{"compound": "EuNi6", "space_group": "Cmcm", "system": "(001)-oriented surface", "method": "ML-r2SCAN", "mean of the two principal surface stresses (tension positive) [N/m]": 1.1}
{"compound": "CoPu3", "space_group": "Cmcm", "system": "(010)-oriented surface", "method": "ML-r2SCAN", "mean of the two principal surface stresses (tension positive) [N/m]": 0.8}
{"compound": "As2O4Zn", "space_group": "C2", "system": "(40-1)-oriented surface", "method": "ML-r2SCAN+rVV10", "mean of the two principal surface stresses (tension positive) [N/m]": -0.1}
{"compound": "AlSr2Zn6", "space_group": "P-3m1", "system": "(0001)-oriented surface", "method": "ML-r2SCAN", "mean of the two principal surface stresses (tension positive) [N/m]": 1.0}
{"compound": "Pd2PtRu3", "space_group": "Cmmm", "system": "(010)-oriented surface", "method": "ML-r2SCAN", "mean of the two principal surface stresses (tension positive) [N/m]": 2.7}
{"compound": "Zr5SiC2", "space_group": "I4/mcm", "system": "(101) surface", "method": "ML-r2SCAN", "mean of the two principal surface stresses (tension positive) [N/m]": 1.6}
{"compound": "Cr2S3", "space_group": "R-3c", "system": "(01-12)-oriented surface", "method": "ML-r2SCAN+rVV10", "mean of the two principal surface stresses (tension positive) [N/m]": 0.7}
{"compound": "AlNSc2Zr", "space_group": "P6/mmm", "system": "(20-21)-oriented surface", "method": "ML-r2SCAN", "mean of the two principal surface stresses (tension positive) [N/m]": 1.4}